Machine-learning estimates, not calculations

monoclinic HfO2, complex of Ag replacing a Hf atom and an O_i interstitial
functional: estimated HSE06
binding energy of the pair in charge state +1: 1.47 eV